AlN(0001) with a ZrPd3 overlayer by ML-DFT (r2SCAN) -> interface energy E_int 2.07 J m-2
(103) Fe5Ti3 surface (P4/mmm) by ML-RPBE -> DFT-RPBE CO adsorption energy -2.21 eV
Ru in Rh at 800 K by ML-DFT (r2SCAN) -> intergranular segregation free energy -0.10 eV
CrCoSi2B (Fmm2) by ML-DFT (r2SCAN) -> K0 225 GPa
F-43m CdS(111)A on Pna21 ZnSiN2(010) by ML-r²SCAN+rVV10 (remark: this method failed a lab check) -> work of separation W_sep 1.10 J m-2
Ga2AsP(110) with an YRh5 overlayer by ML-r²SCAN with HSE06 band edges (remark: this method failed a lab check) -> electron Schottky barrier 1.07 eV
silicon zinc strontium aluminum oxynitride glass (Si0.44Zn0.25Sr0.17Al0.14O0.693N0.545) by ML-r²SCAN+rVV10 (remark: a learned potential made the glass) -> elastic modulus 111 GPa
La2Hf2Te3H2Br4 (C2/m) by ML-r²SCAN+rVV10 -> intraband plasma frequency 1.46 eV
GeAs (P-1), neutral germanium-site vacancy, Ge-rich limit by ML-DFT (r2SCAN) -> formation energy 1.54 eV
Ga(010) deposited on SrHfO3(001) by ML-r²SCAN+rVV10 with HSE06 band edges -> electron Schottky barrier 1.79 eV
Te6V2P (P-62m) by ML-DFT (r2SCAN) -> G-modulus 15.6 GPa
Y2PtGe2 (P4/mbm) by ML-DFT (r2SCAN) -> intraband plasma frequency 2.83 eV
orthorhombic MgSiN2(010)/orthorhombic AlGaN2(100) [wurtzite (11-20)], lattice match 3 by ML-r²SCAN+rVV10 with HSE06 band edges -> valence-band edge of MgSiN2 above that of AlGaN2 -0.42 eV
Cu host with Mg solute at T = 850 K by ML-DFT (r2SCAN) -> intergranular segregation free energy -0.44 eV
Sc6RuB11 (P-62m) by ML-DFT (r2SCAN) -> ΔEf -0.83 eV atom⁻¹
Zr0.72Ba0.18Ta0.1O1.87 glass by ML-r²SCAN+rVV10 (remark: a learned potential made the glass) -> volumetric mass density 5.68 g/cm^3